Estimates from a network trained on simulations (not calculations).

1. TiAl5Si2Ge in R-3, no. 148: ML-DFT-r2SCAN resistivity ρ at 300 K 27 uOhm cm
2. bilayer SnPS3: ML-r2SCAN+rVV10 (remark: this method failed a lab check) work of separation W_sep 0.24 J/m²